Surrogate-model predictions

{"compound": "diamond cubic Si", "space_group": "Fd-3m", "system": "As on Si's site next to interstitial Mn", "method": "ML-estimated HSE06 hybrid DFT", "remark": "shallow levels aren't counted", "charge-state transition level (+/2+) referenced to the VBM [eV]": 0.58}
{"compound": "α-quartz SiO2", "space_group": "P3221, trigonal", "system": "carbon–chromium defect pair (C_Si–Cr_i)", "method": "ML-HSE06 hybrid DFT", "remark": "shallow levels aren't counted", "charge-state transition level (+/2+) referenced to the VBM [eV]": 2.69}
{"compound": "ferroelectric orthorhombic HfO2", "system": "iron–hydrogen defect pair (Fe_Hf–H_i)", "method": "ML-predicted HSE06 hybrid DFT", "remark": "shallow levels aren't counted", "charge-state transition level (3−/−) referenced to the VBM [eV]": 4.55}
{"compound": "ordered Hf0.5Zr0.5O2", "space_group": "Pc, monoclinic", "system": "scandium–scandium defect pair (Sc_Hf–Sc_Zr), an ordered alloy", "method": "surrogate HSE06 hybrid DFT", "remark": "shallow levels aren't counted", "charge-state transition level (+/2+) referenced to the VBM [eV]": 0.43}
{"compound": "InGaZnO4", "space_group": "P2/m, monoclinic", "system": "iron–fluorine defect pair (Fe_Ga–F_i), an ordered alloy", "method": "estimated HSE06 hybrid DFT", "remark": "shallow levels aren't counted", "charge-state transition level (−/0) referenced to the VBM [eV]": 1.12}
{"compound": "wurtzite AlN", "space_group": "P63mc", "system": "As on N's site next to Li on Al's site", "method": "estimated HSE06 hybrid DFT", "pairing energy (n-type limit, EF = Ec, > 0 is attractive) [eV]": 0.43}
{"compound": "MgO", "system": "carbon–manganese defect pair (C_Mg–Mn_i)", "method": "estimated HSE06 hybrid DFT", "remark": "shallow levels aren't counted", "charge-state transition level (+/3+) referenced to the VBM [eV]": 3.35}
{"compound": "rhombohedral YOF", "space_group": "R-3m, rhombohedral", "system": "diffusion of interstitial calcium, q=+2", "method": "ML-r2SCAN meta-GGA", "migration barrier [eV]": 1.89}
{"compound": "CuAu-type In0.5Ga0.5As", "system": "germanium–niobium defect pair (Ge_Ga–Nb_In), an ordered alloy", "method": "surrogate HSE06 hybrid DFT", "remark": "shallow levels aren't counted", "charge-state transition level (+/3+) referenced to the VBM [eV]": 0.04}
{"compound": "wurtzite GaN", "space_group": "P63mc", "system": "interstitial F next to interstitial Fe", "method": "surrogate HSE06 hybrid DFT", "pairing energy (F_i⁻ + Fe_i²⁺ -> (F_i–Fe_i)⁺, > 0 is attractive) [eV]": 1.59}
{"compound": "anatase TiO2", "space_group": "I41/amd, tetragonal", "system": "sulfur–cobalt defect pair (S_O–Co_i)", "method": "estimated HSE06 hybrid DFT", "pairing energy (S_O²⁺ + Co_i²⁺ -> (S_O–Co_i)⁴⁺, > 0 is attractive) [eV]": -0.28}
{"compound": "molybdenite (MoS2)", "space_group": "P63/mmc, hexagonal", "system": "phosphorus–sodium defect pair (P_S–Na_i)", "method": "ML-estimated HSE06 hybrid DFT", "pairing energy (P_S⁻ + Na_i⁺ -> (P_S–Na_i)⁰, > 0 is attractive) [eV]": 0.55}
{"compound": "GaAs", "system": "tellurium–carbon defect pair (Te_As–C_i)", "method": "surrogate HSE06 hybrid DFT", "pairing energy (n-type limit, EF = Ec, > 0 is attractive) [eV]": 0.64}
{"compound": "ZnO", "space_group": "P63mc", "system": "In migration by the vacancy mechanism, wurtzite, on Zn's site, paired with a vacancy of Zn, charge -1", "method": "ML-predicted HSE06 hybrid DFT", "migration barrier [eV]": 1.22}
{"compound": "sapphire (Al2O3)", "system": "tantalum–zirconium defect pair (Ta_Al–Zr_Al)", "method": "estimated HSE06 hybrid DFT", "remark": "shallow levels aren't counted", "charge-state transition level (0/+) referenced to the VBM [eV]": 5.78}
{"compound": "zinc blende Si0.5Ge0.5", "system": "tin–vacancy defect pair (Sn_Si–v_Ge), an ordered alloy", "method": "estimated HSE06 hybrid DFT", "pairing energy (neutral defects, > 0 is attractive) [eV]": 1.17}